# Surrogate-model predictions for real and hypothetical materials (not first-principles results)

Sc4GeTe2 (Cmcm) by ML-r2SCAN+rVV10 -> shear modulus 37 GPa
orthorhombic Fe<sub>6</sub>LiGe<sub>6</sub> (Immm, #71) by ML-DFT-r2SCAN -> bulk modulus 122 GPa
Cu2WS4 (P-42c) by ML-r2SCAN+rVV10 -> estimated band gap 1.6 eV
monoclinic Ag<sub>4</sub>Ni<sub>2</sub>In<sub>12</sub>Sc<sub>10</sub>Y<sub>3</sub> (Pm, #6) by ML-DFT-r2SCAN -> shear modulus 42 GPa
orthorhombic Y<sub>2</sub>Ru<sub>2</sub>La<sub>7</sub> (Imm2, #44) by ML-DFT-r2SCAN -> plasma frequency 1.7 eV
orthorhombic Li<sub>5</sub>Sb (Pmmn, #59) by ML-DFT-r2SCAN -> estimated band gap 0.0 eV
amorphous Sn32Ge32Te36 by ML-r2SCAN+rVV10 (remark: a learned potential made the glass) -> Young's modulus 35 GPa
Mo–Al–B glass (57 at.% Mo, 5 at.% Al and 38 at.% B) by ML-DFT-r2SCAN (remark: a learned potential made the glass) -> density 8.3 g/cm³
Ta<sub>2</sub>PTe<sub>2</sub> bilayer by ML-r2SCAN+rVV10 (remark: this method failed a lab check) -> work of separation 0.38 J/m²
Li8AsCl5 (C2/m) by ML-r2SCAN+rVV10 -> hole mass 1.3 m_e
Ba(110) on SnO(001) (litharge structure) by ML-r2SCAN+rVV10 with HSE06 band edges -> electron barrier -0.6 eV
monoclinic LaB<sub>3</sub>O<sub>6</sub> (C2/c, #15), substitutional Cl on the O site, optimal growth conditions for forming the defect by ML-r2SCAN with HSE06 band edges (remark: further charges may be stable) -> formation energy with Fermi level in mid gap 2.2 eV
KNdCdTe3 (Cmcm), (150) surface by ML-r2SCAN+rVV10 (remark: 4f levels left out) -> ionization potential 4.9 eV
orthorhombic Ti<sub>3</sub>SbB<sub>3</sub>O<sub>13</sub> (Pmc2<sub>1</sub>, #26) by ML-DFT-r2SCAN -> hole mass 4 m_e
cubic TaNbRu<sub>2</sub> (Fm-3m, #225), Ta–Nb antisite pair, charge: 0 by ML-DFT-r2SCAN -> energy to exchange two nearby atoms -0.4 eV
orthorhombic SnSb (Pnnm, #58) by ML-r2SCAN+rVV10 -> bulk modulus 34 GPa
CaFeIn (P-62m), (11-20) surface by ML-DFT-r2SCAN -> work function 3.3 eV
triclinic Li<sub>3</sub>Ta<sub>2</sub>GePdO<sub>10</sub> (P-1, #2) by ML-DFT-r2SCAN (remark: without LO-TO splitting) -> top optical phonon 858 cm⁻¹
TaICl3 (Immm) by ML-r2SCAN+rVV10 -> shear modulus 11 GPa
trigonal InSiTe<sub>3</sub> (P-31m, #162) by ML-DFT-r2SCAN -> shear modulus 12 GPa
cubic BiNi<sub>4</sub>Sc (F-43m, #216) by ML-DFT-r2SCAN -> shear modulus 53 GPa
monoclinic Au<sub>2</sub>Cs<sub>10</sub>I<sub>9</sub>Br<sub>4</sub> (C2/c, #15), at T = 300 K by ML-r2SCAN+rVV10 -> isotopically pure lattice thermal conductivity 0.24 W/(m K)
Mg(0001) on ZrO2-ended BaZrO3(001) (cubic perovskite structure) by ML-r2SCAN+rVV10 with HSE06 band edges -> electron barrier 0.6 eV
amorphous Si79Sc13Ti8 oxide by ML-DFT-r2SCAN (remark: a learned potential made the glass) -> static dielectric constant 5.3